Values estimated by a neural network for real and hypothetical materials.

With ML-DFT (r2SCAN), we obtain for a (1 0 0)-oriented surface of K2LiB3H12 [#113] a surface energy of 0.14 J/m².

Calculations on Ni4B3 on AlN(0001) with ML-r2SCAN with HSE06 band edges (remark: this method failed a lab check) yield an electron barrier of 3.02 eV.

With ML-DFT (r2SCAN), we obtain for Sr3(BO3)P [#33] a mean lattice thermal conductivity with one isotope of each element at 300 K by the Boltzmann equation in r2SCAN of 1.98 W/(m K).

Calculations on SnMg12Zn3 [#123] with ML-DFT (r2SCAN) yield an estimated band gap of 0.00 eV.